Predictions of a model fitted to DFT (not calculations).

compound & theory & remark & result \\
\hline
amorphous Y38Ti35Si27 oxide & ML-DFT-HSE06 & a learned potential made the glass & estimated E$_g$ (with band tails) 4.54 eV \\
amorphous gallium-antimony-selenium (10 at.% Ga, 24 at.% Sb and 66 at.% Se) & ML-DFT-HSE06 & a learned potential made the glass & estimated electronic band gap ignoring tail states 1.62 eV \\
a-Si$_{19.2}$Y$_{9.8}$Al$_{7.2}$O$_{63.8}$ & ML-DFT-HSE06 & a learned potential made the glass & estimated E$_g$ (with band tails) 5.76 eV \\
amorphous germanium-arsenic-tellurium (12 at.% Ge, 24 at.% As and 64 at.% Te) & ML-r²SCAN+D3 & a learned potential made the glass & estimated electronic band gap ignoring tail states 0.99 eV \\
amorphous F57Ta43 oxynitride with 11% N & ML-DFT-r2SCAN & a learned potential made the glass & estimated E$_g$ (with band tails) 3.00 eV \\
amorphous gallium-tellurium-sulfur (27 at.% Ga, 57 at.% Te and 16 at.% S) & ML-r²SCAN+D3 & a learned potential made the glass & estimated electronic band gap ignoring tail states 1.10 eV \\
a-Ga$_{21.4}$Ta$_{15.5}$O$_{48}$N$_{15.2}$ & ML-DFT-r2SCAN & a learned potential made the glass & estimated E$_g$ (with band tails) 2.86 eV \\
a-Al$_{22.3}$Si$_{15}$Sc$_{3.2}$O$_{41.6}$N$_{17.8}$ & ML-DFT-r2SCAN & a learned potential made the glass & estimated E$_g$ (with band tails) 3.22 eV \\
a-Mg$_{23.6}$Si$_{20.9}$O$_{35.5}$N$_{20}$ & ML-DFT-r2SCAN & a learned potential made the glass & estimated E$_g$ (with band tails) 3.13 eV \\
amorphous Ge57Ga3Se26Sb14 & ML-r²SCAN+D3 & a learned potential made the glass & estimated electronic band gap ignoring tail states 1.21 eV \\
a-Al$_{18.7}$Si$_{13.4}$La$_{5.2}$O$_{62.7}$ & ML-DFT-HSE06 & a learned potential made the glass & estimated E$_g$ (with band tails) 5.55 eV \\
amorphous Ta70Si30 oxynitride with 17% N & ML-DFT-r2SCAN & a learned potential made the glass & estimated E$_g$ (with band tails) 2.83 eV \\
amorphous Si57La29Ta14 oxide & ML-DFT-HSE06 & a learned potential made the glass & estimated E$_g$ (with band tails) 5.50 eV \\
a-La$_{17}$Al$_{12.5}$Si$_{5.7}$Ta$_{2.6}$O$_{62.2}$ & ML-DFT-r2SCAN & a learned potential made the glass & estimated E$_g$ (with band tails) 4.30 eV \\
amorphous silicon-antimony-tellurium-selenium (30 at.% Si, 10 at.% Sb, 25 at.% Te and 35 at.% Se) & ML-r²SCAN+D3 & a learned potential made the glass & estimated electronic band gap ignoring tail states 1.73 eV \\
a-Si$_{30.5}$Ba$_{8.6}$O$_{43.9}$N$_{17.1}$ & ML-DFT-HSE06 & a learned potential made the glass & estimated E$_g$ (with band tails) 4.31 eV \\
a-Si$_{27.88}$La$_{3.44}$Y$_{2.41}$Sc$_{0.69}$O$_{65.58}$ & ML-DFT-r2SCAN & a learned potential made the glass & estimated E$_g$ (with band tails) 4.61 eV \\
amorphous silicon-arsenic-antimony-tellurium-selenium (8 at.% Si, 15 at.% As, 41 at.% Sb, 27 at.% Te and 9 at.% Se) & ML-DFT-HSE06 & a learned potential made the glass & estimated electronic band gap ignoring tail states 1.33 eV \\
amorphous germanium-tellurium (9 at.% Ge and 91 at.% Te) & ML-DFT-HSE06 & a learned potential made the glass & estimated electronic band gap ignoring tail states 1.16 eV \\
a-Y$_{14.7}$Si$_{13.1}$Sr$_{11.9}$O$_{60.2}$ & ML-DFT-r2SCAN & a learned potential made the glass & estimated E$_g$ (with band tails) 4.24 eV \\
amorphous gallium-tellurium-selenium (18 at.% Ga, 39 at.% Te and 43 at.% Se) & ML-r²SCAN+D3 & a learned potential made the glass & estimated electronic band gap ignoring tail states 1.03 eV \\
amorphous aluminum-germanium-tellurium (7 at.% Al, 5 at.% Ge and 88 at.% Te) & ML-r²SCAN+D3 & a learned potential made the glass & estimated electronic band gap ignoring tail states 0.90 eV \\
amorphous gallium-germanium-arsenic-tellurium-selenium (21 at.% Ga, 33 at.% Ge, 11 at.% As, 5 at.% Te and 30 at.% Se) & ML-r²SCAN+D3 & a learned potential made the glass & estimated electronic band gap ignoring tail states 1.44 eV \\
amorphous Ta63Zn21Ge16 oxide & ML-DFT-HSE06 & a learned potential made the glass & estimated E$_g$ (with band tails) 4.67 eV \\